According to ML-r2SCAN+rVV10, a-(Ga2O3)0.496(In2O3)0.185(MgO)0.319 (remark: a learned potential made the glass) has a formation energy of -2.10 eV/atom. According to ML-r2SCAN, amorphous N75Au16Al9 (remark: a learned potential made the glass) has a formation energy of -0.28 eV/atom. According to ML-r2SCAN+rVV10, a-(ZnO)0.468(SiO2)0.363(Ta2O5)0.099(Ga2O3)0.07 (remark: a learned potential made the glass) has a formation energy of -2.43 eV/atom. According to ML-r2SCAN+rVV10, a-(HfO2)0.537(SiO2)0.411(Al2O3)0.053 (remark: a learned potential made the glass) has a formation energy of -3.34 eV/atom. At the ML-r2SCAN+rVV10 level, a-(ZrO2)0.98(Nb2O5)0.02 (remark: a learned potential made the glass) shows a formation energy of -3.63 eV/atom. According to ML-r2SCAN+rVV10, a-Zr0.52Al0.48O1.26N0.33 (remark: a learned potential made the glass) has a formation energy of -3.00 eV/atom. According to ML-r2SCAN+rVV10, a-Ga33Te32Se17S18 (at.%) (remark: a learned potential made the glass) has a formation energy of -0.39 eV/atom. According to ML-r2SCAN+rVV10, a-H54Si20N16C10 (1.526 g/cm3) (remark: a learned potential made the glass) has a formation energy of -0.38 eV/atom. According to ML-r2SCAN, amorphous Fe82Ti7B11 alloy (at.%) (remark: a learned potential made the glass) has a formation energy of 0.05 eV/atom. According to ML-r2SCAN+rVV10, amorphous Hf39Si33Zr28 oxynitride with 17% N (remark: a learned potential made the glass) has a formation energy of -3.08 eV/atom. According to ML-r2SCAN+rVV10, a-(SiO2)0.731(Ta2O5)0.198(GeO2)0.072 (remark: a learned potential made the glass) has a formation energy of -2.90 eV/atom. At the ML-r2SCAN+rVV10 level, a-(Bi2O3)0.43(K2O)0.4(Na2O)0.17 (remark: a learned potential made the glass) shows a formation energy of -1.53 eV/atom. According to ML-r2SCAN+rVV10, a-(ZrO2)0.481(SiO2)0.449(Ta2O5)0.07 (remark: a learned potential made the glass) has a formation energy of -3.24 eV/atom. At the ML-r2SCAN+rVV10 level, a-Hf0.5La0.28Y0.22O0.7N0.7 (remark: a learned potential made the glass) shows a formation energy of -2.68 eV/atom. At the ML-r2SCAN+rVV10 level, amorphous Ga71Zr29 oxide (remark: a learned potential made the glass) shows a formation energy of -2.52 eV/atom. At the ML-r2SCAN+rVV10 level, amorphous Al81Si11Mg8 oxide (remark: a learned potential made the glass) shows a formation energy of -3.17 eV/atom.